Estimates, from a fitted model

For each compound: ML-estimated thermal conductivity [W/(cm K)]; ML-estimated formation energy [eV/atom]
MnVSe<sub>3</sub>, 0.019 -0.8
Cd<sub>0.97</sub>Mg<sub>0.03</sub>Te, 0.032 -0.52
Sb<sub>4</sub>Zn, 0.023 -0.05
MnAs<sub>0.08</sub>P<sub>0.92</sub>Se<sub>3</sub>, 0.056 -0.48
Cs<sub>2</sub>HfAg<sub>2</sub>Se<sub>4</sub>, 0.0042 -1.1
Rb<sub>3</sub>MnCl<sub>5</sub>, 0.010 -2.1
Cs2AgBiBr5.4Cl0.6, 0.0032 -1.3
Ca<sub>5</sub>Ga<sub>8</sub>O<sub>17</sub>, 0.049 -2.6
CaGeN<sub>2</sub>, 0.13 -0.8
Mn0.36Zn0.64Se, 0.031 -0.8
Rb3Bi2I6Cl3, 0.0024 -1.1
RbAg<sub>2</sub>Pd<sub>2</sub>I<sub>3</sub>Cl<sub>4</sub>, 0.0040 -0.75
VCrP, 0.09 -0.70
Na<sub>2</sub>YCoF<sub>8</sub>, 0.018 -3.2
YPdN [F-43m], 0.053 -1.2
Te<sub>4</sub>P<sub>2</sub>Sn<sub>2</sub>Cu<sub>2</sub>O<sub>15</sub>, 0.019 -1.5
Rb2ScAgF6, 0.011 -3.2
Zn0.97Be0.03Se [P63mc], 0.069 -0.9
TlSbGe<sub>3</sub>Se<sub>6</sub>, 0.0058 -0.33
CaBa<sub>3</sub>As<sub>2.6</sub>, 0.010 -1.3
Fe<sub>4</sub>Sb<sub>2</sub>Br, 0.040 -0.18
Zr<sub>2</sub>Ti<sub>2</sub>PdSe<sub>10</sub>, 0.019 -1.1
Ta<sub>2</sub>NiSe<sub>6</sub>, 0.043 -0.72
Si2Gd2S7, 0.013 -1.6
CoOsAl [F-43m], 0.18 -0.30
Nb<sub>4</sub>GeTe<sub>4</sub>, 0.012 -0.53
orthorhombic Rb<sub>3</sub>AsS<sub>4</sub> [Pnma], 0.009 -1.1
Ba<sub>1.68</sub>La<sub>0.001</sub>F<sub>1.32</sub>, 0.064 -2.8
NiO2, 0.61 -0.77
NbSe<sub>1.9</sub>S<sub>0.1</sub>, 0.035 -1.0
BiAsSe3, 0.0062 -0.21
TbGaCo<sub>2</sub>O<sub>6</sub>, 0.043 -2.2